{"formula": "GdGa3", "sg": "P63/mmc, #194", "xc": "ML-DFT (r2SCAN)", "bulk modulus (K) [GPa]": 75}
{"formula": "KCo(SO4)2", "sg": "P-3, #147", "xc": "ML-r2SCAN+U shifted to the HSE06 gap", "index of refraction n for 589 nm light": 1.9}
{"formula": "Zn2MgMnO6", "sg": "P21/c, #14", "case": "T = 300 K", "xc": "ML-DFT (r2SCAN)", "median heat-carrier MFP [nm]": 41}
{"formula": "C10H6I2", "sg": "R-3m, #166", "xc": "ML-r2SCAN+rVV10 shifted to the HSE06 gap", "589 nm birefringence": 0.6}
{"formula": "CaScPt2Zn2", "sg": "P-3m1", "xc": "ML-DFT (r2SCAN)", "square root of the mean-square Fermi velocity [×10⁵ m/s]": 5.5}
{"formula": "Sr3Pt7Cu2", "sg": "R-3m, #166", "xc": "ML-DFT (r2SCAN)", "solar absorptance α_s (opaque) [%]": 40}
{"formula": "Zr2YNiAc2Al3", "sg": "Amm2", "xc": "ML-DFT (r2SCAN)", "bulk modulus divided by modulus of rigidity": 2.1}
{"formula": "CaV3O5", "sg": "Cmcm, #63", "xc": "ML-DFT (r2SCAN)", "polaron-renormalised hole mass [m_0]": 6}
{"formula": "Sr2ZrPd3As4", "sg": "P-4m2", "xc": "ML-DFT (r2SCAN)", "Drude plasma energy (maximum over directions) [eV]": 4.0}
{"formula": "Sr3In8Y3", "sg": "Immm, #71", "xc": "ML-DFT (r2SCAN)", "ρ_0λ product [×10⁻¹⁶ Ω m²]": 28}
{"formula": "Tb2Ni2Sn", "sg": "Cmmm", "xc": "ML-DFT (r2SCAN)", "real dielectric function ε_1(633 nm)": -3}
{"formula": "Ag2SnSb4PbO4", "sg": "P21, #4", "xc": "ML-r2SCAN+rVV10", "magnetic moment [Bohr magnetons per atom]": 0.00}
{"formula": "Y2Ru3Sn5", "sg": "Ibam", "xc": "ML-DFT (r2SCAN)", "remark": "probably metallic, and in good metals electrons carry most of the heat", "minimal lattice thermal conductivity (k_min) [W/m-K]": 0.69}
{"formula": "Sr3Al2N4", "sg": "Pnna, #52", "xc": "ML-DFT (r2SCAN)", "Debye-averaged speed of sound [km/s]": 3.7}
{"formula": "SrYZnSi3", "sg": "Fmmm", "xc": "ML-DFT (r2SCAN)", "minimum principal-axis bare plasma energy ħω_p,min [eV]": 2.5}
{"formula": "melt-quenched amorphous Ge0.24As0.37Te0.39", "xc": "ML-r2SCAN+rVV10", "remark": "a learned potential made the glass", "average coordination number": 3}